These calculated values have been blurred a little, so none is exact

We ran approximate HSE06 on Hf on Al's site next to a vacancy of Al in α-Al2O3 [R-3c] (remark: v_Al can rearrange into a lower defect) and found that its binding energy (positive if they attract) (Hf_Al(+1) + v_Al(-3) → Hf_Al–v_Al(-2)) is 2.44 eV.
We ran approximate HSE06 on migration of the B_Ga–v_Ga pair in zinc-blende gallium arsenide [F-43m] (charge state -3) and found that its migration barrier (in all three dimensions) is 2.95 eV.
When Al on Y's site next to N on O's site in cubic Y2O3 [Ia-3] is calculated with approximate HSE06, the binding energy (positive if they attract) (Al_Y(0) + N_O(+4) → Al_Y–N_O(+4)) is 2.1 eV.
When Si on Hf's site next to W on Hf's site in monoclinic HfO2 [P21/c] is calculated with approximate HSE06 (remark: some electrons of Si_Hf–W_Hf(-3) may be the host's own; some electrons of Si_Hf(-2) may be the host's own), the binding energy (positive if they attract) (Si_Hf(-2) + W_Hf(-1) → Si_Hf–W_Hf(-3)) is -0.38 eV.